Surrogate-model predictions for known or invented materials

Calculations on a Mo atom occupying a Zn lattice site (Mo$_{Zn}$) in BeO$_{3}$Zn$_{2}$ (space group Imm2, no. 44) with ML-DD-RSH-CAM (remark: further charges may be stable) yield a transition level above valence band (+1/0) of 4.68 eV.
With ML-DD-RSH-CAM, we obtain for a F vacancy defect (Vac$_{F}$) in ordered K$_{0.25}$Na$_{2.75}$AlF$_{6}$ (space group R3, no. 146) (remark: further charges may be stable) a transition level above valence band (+1/0) of 8.97 eV.
With ML-HSE06, we obtain for a Cl vacancy defect (Vac$_{Cl}$) in indium telluride chloride (space group Pnnm, no. 58) (remark: further charges may be stable) a transition level above valence band (+1/0) of 1.68 eV.
With ML-r2SCAN+rVV10 with HSE06 band edges, we obtain for a H interstitial defect (H$_{i}$) in As$_{2}$SeTe$_{2}$ (space group R-3m, no. 166) (remark: further charges may be stable) a transition level above valence band (+1/0) of 0.69 eV.
Calculations on Mo on Cs's site in CsBi(SO4)2 (space group R-3) with ML-r2SCAN with HSE06 band edges (remark: further charges may be stable) yield a transition level above valence band (+1/0) of 3.32 eV.
With ML-r2SCAN+rVV10 with HSE06 band edges, we obtain for S on Pu's site in Li2Pb3PuS6 (space group C2/m) (remark: further charges may be stable) a transition level above valence band (+1/0) of 0.32 eV.
With ML-HSE06, we obtain for an In atom occupying a Cd lattice site (In$_{Cd}$) in ordered Cd$_{0.75}$Zn$_{0.25}$S (space group P-43m, no. 215) (remark: further charges may be stable) a transition level above valence band (+1/0) of 2.33 eV.
Calculations on a Zn-on-Se antisite defect (Zn$_{Se}$) in ordered Mg$_{0.5}$Zn$_{0.5}$Se (space group P-4m2, no. 115) with ML-r2SCAN+rVV10 with HSE06 band edges (remark: further charges may be stable) yield a transition level above valence band (+1/0) of 1.88 eV.
With ML-HSE06, we obtain for an O vacancy defect (Vac$_{O}$) in C$_{20}$H$_{14}$O$_{2}$ (space group P-1, no. 2) (remark: further charges may be stable) a transition level above valence band (+1/0) of 1.10 eV.
Calculations on a Cl atom occupying an O lattice site (Cl$_{O}$) in calcium metagermanate (space group Pnma, no. 62) with ML-r2SCAN with HSE06 band edges (remark: further charges may be stable) yield a transition level above valence band (+1/0) of 3.91 eV.
Calculations on interstitial H in MoSeO (space group P-6m2) with ML-r2SCAN+rVV10 with HSE06 band edges (remark: further charges may be stable) yield a transition level above valence band (+1/0) of 0.97 eV.
With ML-HSE06, we obtain for a N atom occupying an O lattice site (N$_{O}$) in ordered Hf$_{0.25}$Zr$_{0.75}$O$_{2}$ (space group P1, no. 1) (remark: further charges may be stable) a transition level above valence band (+1/0) of 1.80 eV.
With ML-HSE06, we obtain for a H interstitial defect (H$_{i}$) in AsBaFZn (space group P4/nmm, no. 129) (remark: further charges may be stable) a transition level above valence band (+1/0) of 1.01 eV.
Calculations on S on Cd's site in Cd4Te3S (space group Pmn21) with ML-DD-RSH-CAM (remark: further charges may be stable) yield a transition level above valence band (+1/0) of 0.44 eV.
With ML-r2SCAN+rVV10 with HSE06 band edges, we obtain for a Si atom occupying a Ga lattice site (Si$_{Ga}$) in AlBaGaTe$_{4}$ (space group P4/nbm, no. 125) (remark: further charges may be stable) a transition level above valence band (+1/0) of 1.57 eV.
Calculations on S on P's site in CuP10 (space group P-1) with ML-r2SCAN+rVV10 with HSE06 band edges (remark: further charges may be stable) yield a transition level above valence band (+1/0) of 1.30 eV.